SrZn$_{2}$AsN(101) surface (Cmcm)
functional: ML-r2SCAN
ionization potential: 3.57 eV